Machine-learning estimates, not calculations

formula; space group; case; functional; remark; result
zinc-blende CdTe; -; diffusion of the Ta_Cd-V_Cd complex, q=-2; ML-estimated r²SCAN; -; migration barrier 1.44 eV
monoclinic ZrO₂; -; nitrogen–barium defect pair (N_O–Ba_Zr); ML-HSE06; shallow levels aren't counted; (3+/5+) CTL above the VBM 0.63 eV
β-Si₃N₄; P6₃/m, no. 176; carbon–boron defect pair (C_Si–B_Si); surrogate HSE06; -; Eb (neutral pair from neutral constituents, positive if bound) 0.92 eV
wurtzite AlN; P6₃mc, no. 186; iron–arsenic defect pair (Fe_Al–As_N); surrogate HSE06; -; Eb (EF at midgap, positive if bound) 0.54 eV
HfZrO4; Pc; As migration by the interstitial mechanism, ordered ferroelectric, charge +1; ML-predicted r²SCAN; -; migration barrier 1.21 eV
ferroelectric orthorhombic HfO₂; -; nitrogen–indium defect pair (N_O–In_Hf); ML-estimated HSE06; shallow levels aren't counted; (1+/2+) CTL above the VBM 1.89 eV
InGaZnO₄; P2/m, no. 10; magnesium–iron defect pair (Mg_In–Fe_Ga), compositionally ordered alloy; estimated HSE06; shallow levels aren't counted; acceptor ionization energy (1−/0) 0.77 eV
theta-Al₂O₃; C2/m, no. 12; beryllium–silicon defect pair (Beᵢ–Si_Al); ML-HSE06; -; Eb (Si_Al′ + Beᵢ× ⇌ (Si_Al-Beᵢ)′, positive if bound) 0.99 eV
4H-SiC; P63mc; Al on Si's site next to O on Si's site; ML-predicted HSE06; shallow levels aren't counted; acceptor ionization energy (1−/0) 1.68 eV
beta-Ga₂O₃; -; nitrogen–potassium defect pair (Nᵢ–Kᵢ); estimated HSE06; -; Eb (Kᵢ• + Nᵢ× ⇌ (Kᵢ-Nᵢ)•, positive if bound) 0.27 eV
zinc-blende InP; -; aluminum diffusing interstitially, q=+3; estimated r²SCAN; -; migration barrier 1.4 eV
C; Fd-3m; Si on C's site next to Zn on C's site; surrogate HSE06; shallow levels aren't counted; acceptor ionization energy (1−/0) 3.78 eV
zinc-blende GaAs; -; tin–lithium defect pair (Sn_Ga–Li_Ga); ML-estimated HSE06; -; Eb (EF at the CBM, positive if bound) 0.6 eV
HfSiO4; I41/amd; Be on Hf's site next to N on O's site; surrogate HSE06; -; Eb (Be_Hf′′ + N_O′ ⇌ (Be_Hf-N_O)′′′, positive if bound) -0.85 eV
bixbyite In₂O₃; -; copper–molybdenum defect pair (Cuᵢ–Mo_In); ML-estimated HSE06; -; Eb (Mo_In•• + Cuᵢ• ⇌ (Mo_In-Cuᵢ)•••, positive if bound) -0.5 eV
ordered zinc-blende In₀.₅Ga₀.₅As; -; ruthenium diffusing interstitially, q=+2; ML-estimated r²SCAN; -; migration barrier 0.88 eV
wurtzite GaN; P6₃mc, no. 186; nitrogen–carbon defect pair (Nᵢ–C_N); ML-estimated HSE06; -; Eb (neutral pair from neutral constituents, positive if bound) 2.59 eV
cubic Sc2O3; Ia-3; Si on Sc's site next to Ta on Sc's site; ML-HSE06; shallow levels aren't counted; (1+/3+) CTL above the VBM 4.43 eV
α-quartz GeO₂; -; molybdenum diffusing interstitially, q=+4; estimated HSE06; -; migration barrier 1.18 eV
hexagonal La₂O₃; -; vanadium diffusing interstitially, q=+1; ML-r²SCAN; -; migration barrier 1.27 eV
zinc-blende SiGe; F-43m; O on Si's site next to P on Si's site, an ordered alloy; estimated HSE06; shallow levels aren't counted; (1−/1+) CTL above the VBM 0.74 eV
ZnS; F-43m; Si migration by the vacancy mechanism, zinc-blende, on Zn's site, paired with a vacancy of Zn, charge -2; ML-r²SCAN; -; migration barrier 1.93 eV
α-quartz SiO₂; -; vacancy–niobium defect pair (V_Si–Nb_Si); ML-HSE06; -; Eb (EF at the VBM, positive if bound) 2.12 eV
rutile SnO₂; -; titanium–nitrogen defect pair (Ti_Sn–N_O); ML-estimated HSE06; -; Eb (neutral pair from neutral constituents, positive if bound) -0.06 eV